CuAu(101)/hafnium oxide (210) (polar orthorhombic hafnia type) interface by ML-r2SCAN+rVV10 with HSE06 band edges => electron injection barrier 3.0 eV
TiAl(101) on K-ended KMgF3(001) (cubic perovskite structure) by ML-r2SCAN+rVV10 with HSE06 band edges => electron injection barrier 3.3 eV
lead(111)/ilmenite-structured magnesium titanate (0001) interface by ML-r2SCAN+rVV10 with HSE06 band edges => electron injection barrier 1.8 eV
vanadium(110)/silica(111) (α-cristobalite type) interface by ML-r2SCAN+rVV10 with HSE06 band edges => electron injection barrier 3.7 eV
palladium(001)/BaO-terminated cubic perovskite-structured barium titanate (001) interface by ML-r2SCAN+rVV10 with HSE06 band edges => electron injection barrier 1.8 eV
Co(0001) on Li3PO4(110) (lithiophosphate structure) by ML-r2SCAN+rVV10 with HSE06 band edges => electron injection barrier 4.7 eV
Pt₃Sn(111)/thortveitite-structured scandium disilicate (110) interface by ML-r2SCAN+rVV10 with HSE06 band edges => electron injection barrier 2.5 eV
In(101) on SrMoO4(001) (scheelite structure) by ML-r2SCAN+rVV10 with HSE06 band edges => electron injection barrier 0.8 eV
gold(111)/germanium dioxide (0001) (quartz type) interface by ML-r2SCAN+rVV10 with HSE06 band edges => electron injection barrier 0.8 eV
Ir(111) on MgWO4(−111) (wolframite structure) by ML-r2SCAN+rVV10 with HSE06 band edges => electron injection barrier 1.3 eV
titanium nitride (001)/zircon-structured zirconium silicate (101) interface by ML-r2SCAN+rVV10 with HSE06 band edges => electron injection barrier 2.1 eV
iridium(001)/gallium oxide (100) (β-gallia type) interface by ML-r2SCAN+rVV10 with HSE06 band edges => electron injection barrier 0.8 eV